Predictions of a model fitted to DFT:

crystal, method, interface energy [J m-2]
Ti₂N/AlAs(001) stack, ML-r²SCAN, 1.13